# Values estimated by a neural network for known or invented materials

Calculations on Dy9Ta3B2S7 (C2/m) with ML-r²SCAN+D4 yield an incompressibility of 100 GPa.